Estimates, from a fitted model

Columns: ML-estimated band gap [eV]; ML-estimated Debye temperature [kelvin]; ML-estimated thermal conductivity κ [W/(m K)]; ML-estimated atomic volume Ω [Å³]
Cc Cu2Ga2GeS6, 2.3, 326, 1.9, 19.5
La2TiV6Ir2O23, 1.8, 361, 2.3, 13.9
TlV(CuS2)2, 1.4, 219, 1.4, 22
Cs2SnBr3.01Cl2.99, 3.5, 121, 0.58, 33
Os0.92Cr0.08P2, 0.9, 517, 17, 14.5
Cs3In2Br9, 3.5, 118, 0.44, 36
AsSCl0.2I0.8, 2.0, 156, 1.0, 28
Cmc21 NaZr2N3, 2.5, 493, 7.9, 13.4